{"compound": "Li(110)/Bi2O3(010) interface", "method": "ML-r2SCAN+rVV10", "remark": "this method failed a lab check", "contact angle [degrees]": 10}
{"compound": "Mo(110)/Co-ended CoSi(111) interface", "method": "ML-r2SCAN+rVV10", "remark": "this method failed a lab check", "contact angle [degrees]": 70}
{"compound": "CuPd(110)/Sn-ended CaSnO3(010) interface", "method": "ML-r2SCAN+rVV10", "remark": "this method failed a lab check", "contact angle [degrees]": 95}
{"compound": "AgMg(110)/Ti-ended Ti3SiC2(0001) interface", "method": "ML-r2SCAN+rVV10", "remark": "this method failed a lab check", "contact angle [degrees]": 0}
{"compound": "Rh(111) on TaSi2(11−21) (C40 structure)", "method": "ML-r2SCAN+rVV10", "remark": "this method failed a lab check", "contact angle [degrees]": 25}
{"compound": "Cd(0001)/NbSi2(0001) interface", "method": "ML-r2SCAN+rVV10", "remark": "this method failed a lab check", "contact angle [degrees]": 0}
{"compound": "Ir(111)/TiAl-ended Ti3AlN(001) interface", "method": "ML-r2SCAN+rVV10", "remark": "this method failed a lab check", "contact angle [degrees]": 40}
{"compound": "Al(001)/PbF2(111) interface", "method": "ML-r2SCAN+rVV10", "remark": "this method failed a lab check", "contact angle [degrees]": 116}
{"compound": "Pt(001)/BaO(110) interface", "method": "ML-r2SCAN+rVV10", "remark": "this method failed a lab check", "contact angle [degrees]": 106}
{"compound": "Sb(0001)/GaPO4(01−12) interface", "method": "ML-r2SCAN+rVV10", "remark": "this method failed a lab check", "contact angle [degrees]": 86}
{"compound": "Na(110)/corundum-structured Ga2O3(01−12) interface", "method": "ML-r2SCAN+rVV10", "remark": "this method failed a lab check", "contact angle [degrees]": 0}
{"compound": "Pt(001)/YSi(111) interface", "method": "ML-r2SCAN+rVV10", "remark": "this method failed a lab check", "contact angle [degrees]": 30}
{"compound": "TiN(001) on PbO(001) (litharge structure)", "method": "ML-r2SCAN+rVV10", "remark": "this method failed a lab check", "contact angle [degrees]": 137}
{"compound": "Pt3Sn(111)/V-ended V2AlC(0001) interface", "method": "ML-r2SCAN+rVV10", "remark": "this method failed a lab check", "contact angle [degrees]": 1}
{"compound": "Ir(111)/Ti-ended Ti3AlC2(0001) interface", "method": "ML-r2SCAN+rVV10", "remark": "this method failed a lab check", "contact angle [degrees]": 3}
{"compound": "Cd(0001) on TaN(10−10) (tungsten carbide structure)", "method": "ML-r2SCAN+rVV10", "remark": "this method failed a lab check", "contact angle [degrees]": 3}
{"compound": "Rh(111)/SnO2-ended BaSnO3(001) interface", "method": "ML-r2SCAN+rVV10", "remark": "this method failed a lab check", "contact angle [degrees]": 104}
{"compound": "Au(111)/Hf-ended SrHfO3(010) interface", "method": "ML-r2SCAN+rVV10", "remark": "this method failed a lab check", "contact angle [degrees]": 101}
{"compound": "V(110)/NbSi2(11−21) interface", "method": "ML-r2SCAN+rVV10", "remark": "this method failed a lab check", "contact angle [degrees]": 52}
{"compound": "Rh(001)/Ti-ended Ti3AlC2(0001) interface", "method": "ML-r2SCAN+rVV10", "remark": "this method failed a lab check", "contact angle [degrees]": 7}
{"compound": "Tl(0001)/ReO3(110) interface", "method": "ML-r2SCAN+rVV10", "remark": "this method failed a lab check", "contact angle [degrees]": 40}
{"compound": "CoAl(110)/KTaO3(110) interface", "method": "ML-r2SCAN+rVV10", "remark": "this method failed a lab check", "contact angle [degrees]": 126}
{"compound": "Os(0001)/Al-ended V2AlC(0001) interface", "method": "ML-r2SCAN+rVV10", "remark": "this method failed a lab check", "contact angle [degrees]": 74}
{"compound": "Pb(111) on Li2O(110) (antifluorite structure)", "method": "ML-r2SCAN+rVV10", "remark": "this method failed a lab check", "contact angle [degrees]": 83}
{"compound": "Os(0001) on PdCoO2(01−11) (delafossite structure)", "method": "ML-r2SCAN+rVV10", "remark": "this method failed a lab check", "contact angle [degrees]": 105}
{"compound": "Ta(110)/Pt2Si(100) interface", "method": "ML-r2SCAN+rVV10", "remark": "this method failed a lab check", "contact angle [degrees]": 56}
{"compound": "Fe(110)/TiC(001) interface", "method": "ML-r2SCAN+rVV10", "remark": "this method failed a lab check", "contact angle [degrees]": 76}
{"compound": "Ag(001)/ZrSi2(001) interface", "method": "ML-r2SCAN+rVV10", "remark": "this method failed a lab check", "contact angle [degrees]": 55}
{"compound": "Mo(110)/B-ended NbB2(0001) interface", "method": "ML-r2SCAN+rVV10", "remark": "this method failed a lab check", "contact angle [degrees]": 53}
{"compound": "Mo(110) on Si3N4(10−10) (β-silicon nitride structure)", "method": "ML-r2SCAN+rVV10", "remark": "this method failed a lab check", "contact angle [degrees]": 91}
{"compound": "Ni(111)/corundum-structured In2O3(0001) interface", "method": "ML-r2SCAN+rVV10", "remark": "this method failed a lab check", "contact angle [degrees]": 112}
{"compound": "TiAl(101)/LaB6(111) interface", "method": "ML-r2SCAN+rVV10", "remark": "this method failed a lab check", "contact angle [degrees]": 78}